These calculated values have been blurred a little, so none is exact

compound & symmetry & case & method & result \\
\hline
monoclinic ZrO2 & - & F_O-H_i complex & approximate HSE06 & location of ε(+2/0) above the valence band edge 3.92 eV \\
monoclinic HfO2 & - & Cu interstitial beside a Ca_Hf substitution & approximate HSE06 & position of the 0/-1 level above the VBM 3 eV \\
HfZrO4 & Pc & O vacancy beside Al in place of one Hf atom, an ordered alloy & approximate HSE06 & ε(+1/0) referenced to the valence band edge 3.79 eV \\